Machine-learning estimates, not calculations

cubic Y2O3 (space group Ia-3), Zr on Y's site next to interstitial Y
functional: surrogate HSE
remark: shallow levels aren't counted
transition level (2+/4+) above E_v: 3.87 eV